Predictions of a model fitted to DFT for materials that may not exist

formula  space group  functional  conduction-band effective mass [m_0]
orthorhombic In1 Mn1 Mo1 O4  Pnna, No. 52  ML-r2SCAN+U  0.57
triclinic O5 P1 Sn1 V1  P-1, No. 2  ML-r2SCAN+U  8.3
trigonal Ca2 O12 Sn1 Sr2 Te2  P312, No. 149  ML-r²SCAN  0.51
CuAlF2Cl2  C2  ML-r2SCAN+rVV10  0.55
monoclinic Ge2 H8 N2  P21/c, No. 14  ML-r2SCAN+rVV10  0.72
NaKTiF6  P312  ML-r²SCAN  45
orthorhombic Cs1 Li1 Pu1 Se3  Cmcm, No. 63  ML-r2SCAN+rVV10  7.8
cubic Nd2 Ni1 O6 Te1  Fm-3m, No. 225  ML-r2SCAN+U  1.02
monoclinic Ge1 Np1 O5 Rb1  C2/c, No. 15  ML-r²SCAN  4.5
H22C25Br2N2O4  Cm  ML-r2SCAN+rVV10  9.5
monoclinic Al2 Ba1 P2  P21/c, No. 14  ML-r²SCAN  0.72
monoclinic Gd1 In2 Na3 O6  C2/m, No. 12  ML-r²SCAN  0.36
GeB2Te  P21/m  ML-r²SCAN  0.31
huntite-type ErAl3(BO3)4  -  ML-r²SCAN  2.9
monoclinic Ag1 F5 Pt1  C2/c, No. 15  ML-r²SCAN  2.15
orthorhombic F3 N1 Y2  Pbcn, No. 60  ML-r²SCAN  0.98
trigonal O4 S1 Ti1  P-31m, No. 162  ML-r²SCAN  1.70
FrSe2Cl5  I4/mcm  ML-r2SCAN+rVV10  1.13
monoclinic Cl12 In3 Li2 Pu1 Rb2  Pm, No. 6  ML-r2SCAN+rVV10  29
orthorhombic Bi3 Cl4 Dy1 O4  Pmm2, No. 25  ML-r²SCAN  0.40
monoclinic Mo1 O28 Si7 Y8  Cm, No. 8  ML-r²SCAN  16.1
tetragonal Be1 Co1 Cu2 Ge2 S5  I-42m, No. 121  ML-r²SCAN  2.49
monoclinic Cl6 Mn1 Na4  Pm, No. 6  ML-r²SCAN  1.16
monoclinic Cl8 Li2 Mg1 Pa1  P21/c, No. 14  ML-r2SCAN+rVV10  25.1
monoclinic Ce2 Hf1 N6 Sr3  C2/m, No. 12  ML-r²SCAN  2.9
monoclinic Ag1 O1 Se1 Y1  P21, No. 4  ML-r2SCAN+rVV10  0.35
Ca2NiTeO6  C2/m  ML-r2SCAN+U  0.50
GeNiF5  P212121  ML-r2SCAN+U  9.3
Zn3Si2O7  C2221  ML-r²SCAN  0.41
orthorhombic Cu1 Mn1 O6 Pt2  Cmmm, No. 65  ML-r2SCAN+U+rVV10  3.1
rhombohedral Bi1 Cd2 Lu1 O6  R-3, No. 148  ML-r²SCAN  0.30
triclinic Ag1 B2 Cu1 Se4  P-1, No. 2  ML-r²SCAN  0.45